# Neural-network predictions for possibly hypothetical materials

ML-r²SCAN+U run on AcBiSbO6 (space group C2) finished: conduction-band effective mass = 1.83 mₑ
ML-r2SCAN run on Li2BeY2O5 (space group C2/c) finished: conduction-band effective mass = 1.05 mₑ
ML-r²SCAN+rVV10 run on Al3InSb2As2 (space group Cm) finished: conduction-band effective mass = 0.200 mₑ
ML-r²SCAN+rVV10 run on La3RbGeSe7 (space group P63) finished: conduction-band effective mass = 0.95 mₑ
ML-r2SCAN run on KMgZrF7 (space group P21/c) finished: conduction-band effective mass = 26.2 mₑ
ML-r2SCAN run on In2GeF6 (space group Fm-3m) finished: conduction-band effective mass = 0.60 mₑ
ML-r²SCAN+rVV10 run on Sr2SbO2SI (space group I4/mmm) finished: conduction-band effective mass = 0.32 mₑ
ML-r²SCAN+rVV10 run on GaNbSi22O48 (space group P1) finished: conduction-band effective mass = 35 mₑ
ML-r²SCAN+U run on SrGdMnTlO6 (space group Pc) finished: conduction-band effective mass = 0.67 mₑ
ML-r2SCAN run on CsAsCl4 (space group P-62m) finished: conduction-band effective mass = 1.40 mₑ
ML-r²SCAN+rVV10 run on C13H11CdNO7 (space group P-1) finished: conduction-band effective mass = 9.3 mₑ
ML-r²SCAN, without spin-orbit coupling, over all directions run on ZnSi6P2 (space group I41/amd) finished: conduction-band effective mass = 0.34 mₑ
ML-r²SCAN+rVV10 run on ZnMoO4 (space group C2/c) finished: conduction-band effective mass = 2.43 mₑ
ML-r2SCAN run on Cs3SbSeS3 (space group R3c) finished: conduction-band effective mass = 1.16 mₑ
ML-r²SCAN+rVV10 run on Rb3SbO4 (space group I-42m) finished: conduction-band effective mass = 0.49 mₑ
ML-r²SCAN+U run on LiYVWO6 (space group P4_2/n) finished: conduction-band effective mass = 4.8 mₑ
ML-r²SCAN+rVV10 run on LaHgSe2 (space group R-3m) finished: conduction-band effective mass = 0.96 mₑ
ML-r2SCAN run on PbMg28Cd2ZnO32 (space group I4/mmm) finished: conduction-band effective mass = 0.46 mₑ
ML-r²SCAN+U run on Mg2WMnO6 (space group P2_1/c) finished: conduction-band effective mass = 2.66 mₑ
ML-r2SCAN run on Sc5O3N3 (space group Pmm2) finished: conduction-band effective mass = 0.58 mₑ
ML-r²SCAN+rVV10 run on SH4Al(BH4)4 (space group Fddd) finished: conduction-band effective mass = 1.46 mₑ
ML-HSE06 with spin-orbit coupling where it matters, over all directions run on NaSiON (space group Pna2_1) finished: conduction-band effective mass = 0.45 mₑ
ML-r²SCAN+rVV10 run on Ra2Ba2O(O2)3 (space group P4/nmm) finished: conduction-band effective mass = 0.69 mₑ
ML-r2SCAN run on KRaLuWO6 (space group P-6c2) finished: conduction-band effective mass = 1.19 mₑ